MgZnF4 in Cmmm by ML-r2SCAN+U => effective mass of electrons along the crystallographic c axis 0.5 m₀
trigonal CeAg2P2 in P-3m1, no. 164 by ML-r2SCAN => effective mass of electrons along the crystallographic c axis 12 m₀
K6WO6 in R-3 by ML-r2SCAN => effective mass of electrons along the crystallographic c axis 0.8 m₀
monoclinic SrCa2GeS4 in C2/m, no. 12 by ML-r2SCAN => effective mass of electrons along the crystallographic c axis 0.5 m₀
orthorhombic BaBiO2(NO3) in Imm2, no. 44 by ML-r2SCAN+rVV10 => effective mass of electrons along the crystallographic c axis 2.1 m₀
triclinic CsK2PrV2O8 in P-1, no. 2 by ML-r2SCAN => effective mass of electrons along the crystallographic c axis 5 m₀
triclinic TlNpH2Br8 in P-1, no. 2 by ML-r2SCAN+rVV10 => effective mass of electrons along the crystallographic c axis 8 m₀
Bi3Ag3TiSe8 in R-3m by ML-r2SCAN => effective mass of electrons along the crystallographic c axis 3 m₀
Rb3Rh2O4 in Cmcm by ML-r2SCAN => effective mass of electrons along the crystallographic c axis 6 m₀
LuRhF6 in R-3 by ML-r2SCAN => effective mass of electrons along the crystallographic c axis 2.6 m₀
orthorhombic FrHgS in Immm, no. 71 by ML-r2SCAN+rVV10 => effective mass of electrons along the crystallographic c axis 0.7 m₀
Cs2TcN3 in P2/c by ML-r2SCAN => effective mass of electrons along the crystallographic c axis 0.9 m₀